{"compound": "In0.5625Ga0.4375Sb/In0.125Al0.1875Ga0.6875Sb on InP(001)", "method": "ML-HSE06 + SOC", "remark": "this method failed a lab check", "electron barrier from the first layer into the second [eV]": 0.3}
{"compound": "melt-quenched amorphous Ta2O5-TeO2 (molar ratio 60:40)", "method": "ML-r²SCAN+rVV10", "remark": "a learned potential made the glass", "Young's modulus [GPa]": 79}
{"compound": "amorphous SiO2/HfO2 with an oxide layer of 75% Lu and 25% Nd", "method": "ML-r2SCAN meta-GGA", "remark": "a learned potential made the glass; this method failed a lab check; the HfO2 is largely crystalline", "threshold shift [V]": -0.33}
{"compound": "melt-quenched amorphous Te56Se32Sb12", "method": "ML-r²SCAN+D3", "remark": "a learned potential made the glass", "estimated gap without tail states [eV]": 0.9}